Rough figures, taken from calculations and perturbed at random.

Using approximate DFT-r2SCAN, we find that the Gibbs free energy of grain boundary segregation for Si in W at 900 K is -1.5 eV.
If approximate DFT-r2SCAN is used for La in Mo at 900 K, the resulting Gibbs free energy of grain boundary segregation is about -2.16 eV.
Density functional theory with approximate DFT-r2SCAN puts the Gibbs free energy of grain boundary segregation for Pb in the Ru matrix (T = 400 K) at -1.11 eV.
With approximate DFT-r2SCAN, the Gibbs free energy of grain boundary segregation for Ba in Al at 450 K is -2.47 eV.
Entry for Li in the Ru matrix (T = 700 K): approximate DFT-r2SCAN Gibbs free energy of grain boundary segregation = about -0.27 eV.
